F5 Na2 Pd1 in #14; ML-r2SCAN+rVV10; hole mass 5.9 m_e
ordered ZrSn0.5Ge0.5 in #38; ML-r2SCAN; shear modulus 55 GPa